## Td-MoTe₂ contact to single-layer PtS₂
ML-r2SCAN+rVV10 results
unrelaxed work of separation W_sep: 0.29 J/m^2

## Na₃Y(CO₃)₃ (Ama2)
ML-DFT-HSE06 results
ε_inf: 2.44

## Y2Si2O7 (P21/c), interstitial H
an ML model of the study of a defect (r2SCAN, against HSE06's band edges) results
remark: further charges may be stable
defect formation energy at mid-gap under the most favorable growth conditions: 1.31 eV

## non-crystalline Pb₂₆.₄Zn₂₄.₄O₄₆.₃N₃
ML-DFT-r2SCAN results
remark: a learned potential made the glass
dielectric constant κ (static): 17.1